Calculated results with some random noise added

Calculations on a H_i-Y_Hf pair in m-HfO2 with approximate DFT-HSE06 yield a (+1/0) CTL above the VBM of -0.16 eV.